Q: What does ML-DFT (PBEsol) give for the (100) surface of TiFeGa5 (Pm)?
A: The surface energy σ is 1.33 J m⁻².

Q: What does ML-r2SCAN meta-GGA give for Sr2MnZn2As2O2 (I4/mmm)?
A: The K0 is 77 GPa.

Task: estimate the ML-r²SCAN+rVV10 result for rhombohedral AgInO2 (01-12) with a trigonal Cs2PtC2 (10-10) overlayer (remark: this method failed a lab check).
Answer: ideal work of separation 0.47 J m⁻²

Task: estimate the ML-r2SCAN meta-GGA result for ZnScO (P-6m2).
Answer: electrical resistivity at 300 K 34.7 uOhm cm

Task: estimate the ML-r²SCAN and HSE06 result for Rb2KZn2F7 (I4/mmm).
Answer: electronic contribution to the dielectric constant 2.15

Task: estimate the ML-HSE06 hybrid DFT result for CaSnS2 (P4/nmm).
Answer: estimated band gap Eg 0.65 eV

Task: estimate the ML-r²SCAN+rVV10 with HSE06 band edges result for a rhombohedral MgCN2 (01-12)/tetragonal Ca4P2O (101) stack.
Answer: valence band offset Ev(MgCN2) − Ev(Ca4P2O) -2.53 eV

Task: estimate the ML-r²SCAN+rVV10 result for Fm-3m NaCl(100) on P-4m2 HgCdTe2(001) [zincblende (100)] (remark: this method failed a lab check).
Answer: ideal work of separation 0.21 J m⁻²

Q: What does ML-r2SCAN meta-GGA give for ZrTiTe4 (P-3m1) (remark: without LO-TO splitting)?
A: The ω_max(Γ) is 246 cm^-1.

Task: estimate the ML-r²SCAN+rVV10 result for a-Al15.9Zn15.5P8.3O60.2 (remark: a learned potential made the glass).
Answer: modulus of elasticity 93 GPa

Q: What does ML-r²SCAN+rVV10 give for amorphous Ga68Ta32 oxide (remark: a learned potential made the glass)?
A: The gravimetric density is 6.14 g/cm³.

Task: estimate the ML-r²SCAN+rVV10 result for a-GeTeS (atomic ratio Ge:Te:S = 32:49:19) (remark: a learned potential made the glass).
Answer: modulus of elasticity 21.9 GPa

Q: What does ML-r²SCAN+rVV10 give for Gd2GeCl2 (P-3m1)?
A: The hole mass is 1.31 m_0.

Task: estimate the ML-r2SCAN meta-GGA result for La2ZnPt3P4 (P-4m2).
Answer: estimated band gap Eg 0.00 eV

Q: What does ML-HSE06 + SOC give for an In0.1875Ga0.8125As0.3125Sb0.6875/In0.4375Ga0.5625As heterostructure, pseudomorphic on InP(001) (remark: this method failed a lab check)?
A: The valence band offset Ev(In0.1875Ga0.8125As0.3125Sb0.6875) − Ev(In0.4375Ga0.5625As) is 0.63 eV.

Q: What does ML-r²SCAN+rVV10 give for a-InZnGeSe (atomic ratio In:Zn:Ge:Se = 21:18:30:31) (remark: a learned potential made the glass)?
A: The energy of formation ΔEf is -0.25 eV/atom.

Q: What does ML-HSE06 hybrid DFT give for NaGdMo2O8 (I-4)?
A: The electronic contribution to the dielectric constant is 3.79.

Q: What does ML-r²SCAN+rVV10 give for amorphous Fe44Ge34Al13Ti9 oxide (remark: a learned potential made the glass)?
A: The modulus of elasticity is 87 GPa.

Q: What does ML-r²SCAN+rVV10 give for rock-salt plutonium monoantimonide?
A: The formation energy is -1.05 eV/atom.

Task: estimate the ML-r²SCAN+rVV10 result for LaTi6In2Sn2Te5 (P1).
Answer: estimated band gap Eg 0.00 eV

Q: What does ML-r2SCAN meta-GGA give for the (10-14) surface of Ba4ZrO6 (R-3c)?
A: The surface energy σ is 0.71 J m⁻².

Task: estimate the ML-HSE06 on a learned potential's paths result for Ca migration by the vacancy mechanism in Ca3Co2Se6 (I4/mmm) (charge: 2, path: the easiest).
Answer: diffusion barrier 0.54 eV

Task: estimate the ML-r2SCAN meta-GGA result for a-Si–Ta–Ti–O–N (25.1 at.% Si, 8.1 at.% Ta, 2.1 at.% Ti, 43.9 at.% O and 20.7 at.% N) (remark: a learned potential made the glass).
Answer: per-atom formation energy -2.23 eV/atom

Q: What does ML-r²SCAN+rVV10 give for magnesium stannide(211) (Fm-3m)?
A: The surface energy σ is 0.81 J m⁻².